{"formula": "Sc5Sn3 on Si(100), with Ge segregated at the interface", "xc": "ML-r²SCAN", "interface energy [J m⁻²]": 0.27}
{"formula": "monoclinic zirconium aluminum phosphide (ZrAl15P64)", "sg": "C2, No. 5", "xc": "ML-HSE06", "predicted band gap E_g [eV]": 0.66}
{"formula": "cubic TiNiPdIn intermetallic", "sg": "F-43m, No. 216", "xc": "ML-GGA-PBEsol", "predicted band gap E_g [eV]": 0.00}
{"formula": "junction between In0.0625Al0.9375As0.6875P0.3125 and Si1−xGex (x = 0.59375) on a (001) Si substrate", "xc": "ML-HSE06 + SOC", "remark": "this method failed a lab check", "ΔE_c (Si0.40625Ge0.59375 relative to In0.0625Al0.9375As0.6875P0.3125) [eV]": 0.15}
{"formula": "LaOs2 on GaAs(100)", "xc": "ML-r2SCAN with HSE06 band edges", "remark": "this method failed a lab check", "n-type Schottky barrier height [eV]": 0.36}
{"formula": "BiOCl(001) covered by Pt(001)", "xc": "ML-r2SCAN+rVV10 with HSE06 band edges", "n-type Schottky barrier height [eV]": 0.32}
{"formula": "orthorhombic B7Mo7Os7Pd3W8", "sg": "Cmc21, No. 36", "xc": "ML-r²SCAN", "formation enthalpy [eV/atom]": -0.23}
{"formula": "tetragonal ZrSiSe(001)/hexagonal MoSe2(0001) interface", "xc": "ML-r2SCAN+rVV10 with HSE06 band edges", "remark": "this method failed a lab check", "n-type Schottky barrier height [eV]": 0.89}
{"formula": "monoclinic CuZrP2O8", "sg": "C2/m, No. 12", "xc": "ML-r²SCAN", "remark": "without LO-TO splitting", "ω_max(Γ) [cm⁻¹]": 1194}
{"formula": "cubic CdTe(111)B with a cubic RuTe2(100) overlayer, coincidence cell 2", "xc": "ML-r2SCAN+rVV10 with HSE06 band edges", "ΔE_v (RuTe2 relative to CdTe) [eV]": -0.15}
{"formula": "AlF3(11−20) covered by AgMg(110)", "xc": "ML-r2SCAN+rVV10", "remark": "this method failed a lab check", "reversible work per unit area to separate the interface into two free surfaces [J m⁻²]": 0.48}
{"formula": "La5Mg3Be3Bi5Se2", "sg": "Cm", "xc": "ML-r²SCAN", "formation enthalpy [eV/atom]": -0.91}
{"formula": "glassy Ge30As13Sb23Se34 (at.%)", "xc": "ML-r2SCAN with HSE06's shift", "remark": "a learned potential made the glass; this method failed a lab check", "predicted Tauc bandgap E_g [eV]": 0.58}
{"formula": "tetragonal PtSr2Si2O7", "sg": "P-421m, No. 113", "xc": "ML-r2SCAN+U and HSE06", "static k value": 8.1}
{"formula": "amorphous Al32Y24Si24Hf20 oxide", "xc": "ML-r2SCAN with HSE06's shift", "remark": "a learned potential made the glass; this method failed a lab check", "predicted Tauc bandgap E_g [eV]": 6.02}
{"formula": "monoclinic barium lutetium silver sulfide (BaLuAgS3)", "sg": "C2/m, No. 12", "xc": "ML-r2SCAN+rVV10", "remark": "without LO-TO splitting", "ω_max(Γ) [cm⁻¹]": 299}
{"formula": "CeBa2(OH)F5", "sg": "P3m1", "xc": "ML-HSE06", "predicted band gap E_g [eV]": 3.88}
{"formula": "glassy (Ta2O5)0.488(SiO2)0.374(Al2O3)0.138", "xc": "ML-HSE06", "remark": "a learned potential made the glass", "predicted energy gap including band tails [eV]": 4.79}
{"formula": "junction between AlxGa1−xAs (x = 0.625) and AlxGa1−xAs (x = 0.875) on a (110) Al0.5Ga0.5As substrate", "xc": "ML-HSE06 + SOC", "remark": "this method failed a lab check", "ΔE_v (Al0.625Ga0.375As relative to Al0.875Ga0.125As) [eV]": 0.15}
{"formula": "tetragonal ThGaSn intermetallic", "sg": "I41md, No. 109", "xc": "ML-r²SCAN", "formation enthalpy [eV/atom]": -0.54}
{"formula": "trigonal potassium lithium tin fluoride (KLiSnF6)", "sg": "P-31c, No. 163", "xc": "ML-r²SCAN", "static k value": 5.01}
{"formula": "amorphous Si74B26 oxynitride with 50% N", "xc": "ML-r2SCAN with HSE06's shift", "remark": "a learned potential made the glass; this method failed a lab check", "predicted Tauc bandgap E_g [eV]": 5.05}
{"formula": "(102)-oriented orthorhombic TaBa3As3O surface", "sg": "Pnma, No. 62", "xc": "an ML model of the study of adsorption in HSE06+D4 (starting from r2SCAN's structures)", "energy of adsorption of OH from the D4-corrected HSE06 hybrid functional [eV]": -0.54}
{"formula": "Ta-terminated Ta2N(10−11) covered by In(101)", "xc": "ML-r2SCAN+rVV10", "remark": "this method failed a lab check", "reversible work per unit area to separate the interface into two free surfaces [J m⁻²]": 3.10}